{"compound": "monoclinic Ag2Br2I5NaNi2", "space_group": "P21/c", "method": "ML-HSE06", "predicted least direct gap [eV]": 2.37}
{"compound": "rhombohedral O11Ta2Te2", "space_group": "R-3m", "method": "ML-r²SCAN+rVV10", "predicted least direct gap [eV]": 2.83}
{"compound": "orthorhombic CrFKNO4", "space_group": "Pna21", "method": "ML-HSE06", "predicted least direct gap [eV]": 4.35}
{"compound": "cubic Cu3KMoSe4", "space_group": "P-43m", "method": "ML-r2SCAN", "predicted least direct gap [eV]": 0.76}
{"compound": "Ca3Hf2ZrN6", "space_group": "C2/m", "method": "ML-r2SCAN", "predicted least direct gap [eV]": 1.49}
{"compound": "triclinic AlSe3Y", "space_group": "P1", "method": "ML-r2SCAN", "predicted least direct gap [eV]": 2.15}
{"compound": "tetragonal GaPSe4", "space_group": "P-42c", "method": "ML-HSE06", "predicted least direct gap [eV]": 2.43}
{"compound": "orthorhombic GaMoO6Ru", "space_group": "Fdd2", "method": "ML-r²SCANh", "predicted least direct gap [eV]": 1.22}
{"compound": "monoclinic Cd2ClH3O3", "space_group": "P21/m", "method": "ML-r²SCAN+rVV10", "predicted least direct gap [eV]": 2.80}
{"compound": "Ca4Bi16SO9F38", "space_group": "P1", "method": "ML-HSE06", "predicted least direct gap [eV]": 4.39}
{"compound": "triclinic Cu2Mg3O16Rb4V4", "space_group": "P-1", "method": "ML-HSE06", "predicted least direct gap [eV]": 3.24}
{"compound": "BeAlO(PO4)", "space_group": "Pnma", "method": "ML-r2SCAN", "predicted least direct gap [eV]": 6.42}
{"compound": "rhombohedral CdInLa4NiO12Zn", "space_group": "R-3", "method": "ML-r2SCAN", "predicted least direct gap [eV]": 0.73}
{"compound": "orthorhombic ordered K0.5Rb1.5Sn0.75Ge0.25As2", "space_group": "Ibam", "method": "ML-HSE06", "predicted least direct gap [eV]": 1.42}
{"compound": "Ce2Mn2Tl2In2SiCl14", "space_group": "P-1", "method": "ML-HSE06", "predicted least direct gap [eV]": 3.54}
{"compound": "FeAl2Te4", "space_group": "P-3m1", "method": "ML-HSE06", "predicted least direct gap [eV]": 1.61}
{"compound": "Ba6Sr20MgO26", "space_group": "Cm", "method": "ML-r2SCAN", "predicted least direct gap [eV]": 0.85}
{"compound": "Sr3B2N4", "space_group": "Cmmm", "method": "ML-HSE06", "predicted least direct gap [eV]": 3.14}
{"compound": "NiMn2SiO4", "space_group": "Cm", "method": "ML-r²SCAN+U", "predicted least direct gap [eV]": 0.87}
{"compound": "monoclinic Ag4HgSe7Si2", "space_group": "Cc", "method": "ML-HSE06", "predicted least direct gap [eV]": 1.51}
{"compound": "triclinic AgCl4H2K", "space_group": "P-1", "method": "ML-r²SCAN+rVV10", "predicted least direct gap [eV]": 3.94}
{"compound": "tetragonal Ba4P4Ti", "space_group": "P42/nmc", "method": "ML-HSE06", "predicted least direct gap [eV]": 1.30}
{"compound": "BeGa4P4S", "space_group": "Pmn21", "method": "ML-r2SCAN", "predicted least direct gap [eV]": 2.02}
{"compound": "triclinic C15H15NO5", "space_group": "P-1", "method": "ML-HSE06", "predicted least direct gap [eV]": 3.15}
{"compound": "monoclinic As3LiSi8", "space_group": "P21/m", "method": "ML-GW (G0W0 from r²SCAN)", "predicted least direct gap [eV]": 1.64}
{"compound": "monoclinic Ge3La4Te12Tm2", "space_group": "P21/c", "method": "ML-HSE06", "remark": "4f levels left out", "predicted least direct gap [eV]": 1.31}
{"compound": "monoclinic Br6K2Tc", "space_group": "C2/m", "method": "ML-r²SCAN+rVV10", "predicted least direct gap [eV]": 1.73}
{"compound": "monoclinic MoNb2O10Ti", "space_group": "P21/m", "method": "ML-HSE06", "predicted least direct gap [eV]": 3.43}
{"compound": "CrNO3", "space_group": "P212121", "method": "ML-HSE06+D3", "predicted least direct gap [eV]": 3.79}
{"compound": "Sr2B6O11", "space_group": "P1", "method": "ML-r²SCAN+U", "predicted least direct gap [eV]": 6.02}
{"compound": "monoclinic Ca2K2O3", "space_group": "C2/m", "method": "ML-r2SCAN", "predicted least direct gap [eV]": 2.80}
{"compound": "tetragonal BiF4Li", "space_group": "I41/a", "method": "ML-r2SCAN", "predicted least direct gap [eV]": 5.59}